Output of a DFT surrogate for real and hypothetical materials (not calculations):

[ML-DFT (r2SCAN)] CoNiP2Y (#119): shear modulus = 97 GPa
[ML-DFT (r2SCAN)] CuAl4As3Te2 (I-4m2): shear modulus = 35.7 GPa
[ML-DFT (r2SCAN)] Bi3Si3Zr2 (#47): shear modulus = 23.7 GPa
[ML-DFT (r2SCAN)] GaMnN2 (#33): shear modulus = 60 GPa
[ML-DFT (PBEsol)] ScTi6V10Zr (#139): shear modulus = 25.9 GPa
[ML-DFT (r2SCAN)] ScPa3In32 (P4/mbm): shear modulus = 15.4 GPa
[ML-DFT (r2SCAN)] Ga2La4O (#139): shear modulus = 25.5 GPa
[ML-DFT (r2SCAN)] K5Sn2BMo4O18 (P-1): shear modulus = 13.3 GPa
[ML-DFT (r2SCAN)] B6Ti4Zn (#47): shear modulus = 196 GPa
[ML-DFT (r2SCAN)] BaHPSr (#14): shear modulus = 21.0 GPa
[ML-r2SCAN+rVV10] KPTe2Y2 (#164): shear modulus = 30.1 GPa
[ML-DFT (r2SCAN)] Fe4Ge3Hf4Si4 (#139): shear modulus = 100 GPa
[ML-DFT (r2SCAN)] GeNbTa6 (#200): shear modulus = 81 GPa
[ML-r2SCAN+rVV10] NbTe (P-4n2): shear modulus = 30.2 GPa
[ML-DFT (r2SCAN)] Mn2O4Pb (#227): shear modulus = 24.3 GPa
[ML-DFT (r2SCAN)] W4Si3 (P4mm): shear modulus = 169 GPa
[ML-hybrid DFT (HSE06)] CsInMo2O8 (#164): shear modulus = 17.4 GPa
[ML-DFT (r2SCAN)] Ca9AlGa7P14 (R-3): shear modulus = 39.1 GPa
[ML-r2SCAN+rVV10] BaBr6CaNa2 (#14): shear modulus = 9.5 GPa
[ML-DFT (r2SCAN)] Sc5AuGe2 (I4/mcm): shear modulus = 44.8 GPa
[ML-DFT (r2SCAN)] BiGa4Hf3S17 (#63): shear modulus = 15.6 GPa
[ML-DFT (r2SCAN)] NaLi3Ru2O6 (C2/m): shear modulus = 66 GPa
[ML-DFT (r2SCAN)] AlGeHf4 (#97): shear modulus = 87 GPa
[ML-DFT (r2SCAN)] CrS7SnTb3 (#173): shear modulus = 32.5 GPa